Properties predicted by machine learning for known or invented materials:

Formula	Symmetry	Case	Functional	Remark	Result
β-(InₓGa₁₋ₓ)₂O₃ (x = 0.125)/β-Al₁.₂₅In₀.₂₅Ga₀.₅O₃ heterostructure, coherently strained to (010)-oriented β-Ga₂O₃	-	-	an ML model of a dielectric-dependent hybrid + SOC	this method failed a lab check	electron barrier from the first layer into the second layer 0.98 eV
CaZnAu4Cl8F8	C2/m	-	ML-r2SCAN meta-GGA	-	mh* 3.7 mₑ
Sr₂AlO₃Br	P4/nmm, No. 129	-	ML-r2SCAN+U+rVV10 and HSE06	-	εs 11.0
Y2O3	Pnma	N on O's site	ML-r2SCAN with HSE06 band edges	further charges may be stable	trap level Et − Ev (−1/0) 2.14 eV
amorphous Si97Ta3 oxide	-	-	ML-r2SCAN meta-GGA	a learned potential made the glass	energy of formation (E_form) -2.92 eV per atom
MgMnMo2O8	P-3m1	-	ML-r2SCAN+U	-	bulk modulus K 76 GPa
2L-Sn₃SeCl₇	-	-	ML-r2SCAN+rVV10	this method failed a lab check	work of adhesion 0.209 J/m²
GaAsSe glass (atomic ratio Ga:As:Se = 6:29:65)	-	-	ML-HSE06 hybrid DFT	a learned potential made the glass	predicted band gap excluding tail states 2.10 eV
Ge₂₀.₂P₇.₅Ba₆.₅O₆₅.₈ glass	-	-	ML-r2SCAN with HSE06's shift	a learned potential made the glass; this method failed a lab check	predicted optical gap E_opt from Tauc extrapolation 5.05 eV
ScCr7N10	Fm-3m	-	ML-r2SCAN+U	-	ΔHf -0.65 eV per atom
Dy₃AlO₆(110) surface	Cmc2₁, No. 36	-	ML-r2SCAN meta-GGA	4f levels left out	valence band maximum below the vacuum level 5.44 eV
Cu₃Sb₂	P4/nmm, No. 129	-	ML-r2SCAN meta-GGA	-	electrical resistivity at 300 K 13.2 μΩ·cm
Cs₄Se₃S	P6₃mc, No. 186	for T = 300 K	ML-r2SCAN+rVV10	-	isotope-pure lattice thermal conductivity (LTC) 0.48 W/(m K)
Bi in Cu at 450 K	-	-	ML-r2SCAN meta-GGA	-	intergranular segregation free energy -1.05 eV
NbMo11	Immm	-	ML-r2SCAN meta-GGA	-	plasma energy ħω_p 7.39 eV
Cu(NbO3)2	Pa-3	-	ML-HSE06 hybrid DFT	-	ΔHf -2.28 eV per atom